Estimates, from a fitted model

Columns: ML-estimated Young's modulus [gigapascals]; ML-estimated rigidity modulus [GPa]
HfB1.7Ge0.3 = 404, 170
Cd0.4Be0.6Sb = 83, 33
RhSn2Tm = 111, 42
YB4Pd4 = 176, 64
La0.49Pr0.51CrGe3 = 128, 52
Hf0.75Ti0.25N (Fm-3m) = 415, 170
Sc3Co5O12 = 249, 100
CuCdInS3 = 59, 22
Zr0.9Hf0.1B2 = 514, 230
TbCu2H4 = 114, 45
MoZrHfC3 = 430, 180
VIn2 = 114, 46
Hf3SiC2 = 320, 130
Nb0.85Zr0.15N0.87 = 422, 170
Ag2Se0.98S0.02 = 35.8, 14
Zr2SnSi = 174, 68
Ta0.5V0.5C = 495, 210
Cu0.84Ge0.16 = 135, 47
Ti0.39Ta0.58V0.0075Ru0.0225C = 514, 220
Ti0.52Mo0.48C = 500, 210
B5.4Ge0.6P = 397, 180
MoSe1.25S0.75 = 87, 36
Hg0.3Zn0.7O (P63mc) = 80, 29
MgEr2Si2 = 154, 65
NiCoV = 237, 90
AlC3O3 = 66, 25
AgH8Co4N4 = 81, 31
Cr2VNbO8 = 194, 77
Ti2Mn2C3N0.75O0.25 = 306, 120
NbZrTiTaVC5 = 463, 190
Ge2Au = 94, 34
CoPrHfNbTaC5 = 314, 130